t-ZrO2(100) on top of Sb2S3(100) by ML-r²SCAN+rVV10 => interface dipole -0.6 eV
Rh(111) on top of CuBr(110) by ML-r²SCAN+rVV10 => interface dipole 0.4 eV
AlSb(100) on top of AlTaO4(001) by ML-r²SCAN+rVV10 => interface dipole 0.9 eV
Sr3P4(110) on top of BaSnO3(110), fit 4 by ML-r²SCAN+rVV10 => interface dipole -0.9 eV
P-3m1 TiS2(0001) on Fm-3m GeTe(111) by ML-r²SCAN+rVV10 => interface dipole 1.3 eV
HfSiO4(100) on top of Zr3GeO8(001) by ML-r²SCAN+rVV10 => interface dipole 0.3 eV
As2Te3(201) on top of SrAs(10-10) by ML-r²SCAN+rVV10 => interface dipole 1.6 eV
Ta(110) on top of BaSiO3(001) by ML-r²SCAN+rVV10 => interface dipole 3.9 eV